Neural-network predictions for possibly hypothetical materials (not simulated directly).

Task: estimate the ML-HSE06 result for triclinic Ag3Y8As3P2S14 in No. 1.
Answer: predicted band gap 1.5 eV

Task: estimate the ML-r²SCAN result for the (10-11) face of rhombohedral PdTiZr6 in No. 148.
Answer: electron work function 3.5 eV

Q: What does ML-r²SCAN+rVV10 give for amorphous Nb61Pt31Zn8 oxide (remark: a learned potential made the glass)?
A: The Young's modulus is 69 GPa.

Task: estimate the ML-r²SCAN+rVV10 result for the (011) face of orthorhombic Ca2LiBr5 in No. 44.
Answer: surface energy per unit area 0.3 J m-2

Q: What does ML-r²SCAN with HSE06 band edges give for substitutional Cl on the O site (ClO) in orthorhombic CaSr3O4 in No. 65 (remark: further charges may be stable)?
A: The (0/+) donor level above the valence band is 4.8 eV.

Q: What does ML-r²SCAN+rVV10 give for monoclinic ReWNbS6 in No. 11 (temperature: 300)?
A: The average lattice thermal conductivity κ_L at 300 K without isotope scattering (Boltzmann transport equation, r2SCAN) is 57 W m⁻¹ K⁻¹.

Task: estimate the ML-r²SCAN result for tetragonal In5CuY in No. 123.
Answer: compression modulus 63 GPa

Q: What does ML-r²SCAN+rVV10 give for amorphous TeSiGeOx (Te:Si:Ge = 60:26:14) (remark: a learned potential made the glass)?
A: The mass density is 4.7 g cm⁻³.

Q: What does ML-PBEsol give for Y2In3GaRu4 in I4/mmm?
A: The rigidity modulus is 39 GPa.

Task: estimate the ML-HSE06+SOC result for Al0.0625Ga0.9375As/Al0.25Ga0.75As0.8125P0.1875 on GaAs(001) (remark: this method failed a lab check).
Answer: valence band step from Al0.25Ga0.75As0.8125P0.1875 to Al0.0625Ga0.9375As 0.2 eV

Task: estimate the ML-r²SCAN+rVV10 result for the (100) face of monoclinic ScBi2K3Se6 in No. 12 (from the bulk band edges).
Answer: ionization potential 4.6 eV

Q: What does ML-r²SCAN+rVV10 give for KNa3Os2Br8O4 in I4/mmm?
A: The effective hole mass is 2.2 m_0.

Task: estimate the ML-r²SCAN+rVV10 result for C6H18N4O7S2 in P-1.
Answer: predicted band gap 4.8 eV

Task: estimate the ML-r²SCAN result for tetragonal MgK4Cs2H8 in No. 107.
Answer: effective hole mass 1.6 m_0

Task: estimate the ML-r²SCAN+rVV10 result for Pnnm CrB4(100) on R-3m BaTiF6(11-20) (remark: this method failed a lab check).
Answer: separation work 1.0 J m-2

Q: What does ML-r²SCAN give for the (001) face of triclinic C8H9NO6 in No. 2 (from the bulk band edges)?
A: The ionization potential is 6.1 eV.

Task: estimate the ML-r²SCAN result for the interface between MnTi and SiO2 (remark: a learned potential made the glass).
Answer: rigid work of separation 2.6 J m-2

Q: What does ML-r²SCAN give for the (31-42) face of rhombohedral AlPtZr4 in No. 148?
A: The electron work function is 3.8 eV.

Task: estimate the ML-r²SCAN result for rhombohedral Fe4Na20H7F25 in No. 146.
Answer: compression modulus 45 GPa

Q: What does ML-r²SCAN+rVV10 give for monoclinic ZnBa2SiN in No. 11?
A: The plasma frequency is 2.3 eV.

Task: estimate the ML-r²SCAN+U result for monoclinic GaCoF5 in No. 15.
Answer: effective mass of electrons 5 m_0

Q: What does ML-r²SCAN+rVV10 give for amorphous Cr–Se (27 at.% Cr and 73 at.% Se) (remark: a learned potential made the glass)?
A: The mass density is 4.6 g cm⁻³.

Q: What does ML-r²SCAN+rVV10 with HSE06 band edges give for the interface between CuAu(101) and LiCl(001)?
A: The n-type Schottky barrier is 4.3 eV.

Q: What does ML-r²SCAN on a learned potential's paths give for diffusion of interstitial Er in orthorhombic ReEr2B6 in No. 55 (path: the easiest)?
A: The barrier height for migration is 1.2 eV.